Estimated by a model fitted to DFT

silicon, first-neighbour pair formed by Au substituting for Si and the Pd-on-Si substitution / surrogate HSE06 / complex binding energy with E_F at mid-gap 1.51 eV
monoclinic HfO2, first-neighbour pair formed by H at an interstitial site and one I atom in place of a host O atom / surrogate HSE06 / pair binding energy (I_O(+5) + H_i(+1) → I_O–H_i(+6)) -0.73 eV
beta-SiC, nearest-neighbour configuration of S substituting for C and Cl at an interstitial site / ML-predicted HSE06 / neutral binding energy 1.37 eV